Machine-learning estimates, not calculations

| Crystal | System | Method | Remark | Transition level above valence band (-4/-5) [eV] |
|---|---|---|---|---|
| monoclinic HfO2 | nearest-neighbor pair of a V_Hf vacancy and substitutional Li on the Hf sublattice | ML-estimated HSE06 | shallow levels aren't counted | 2.56 |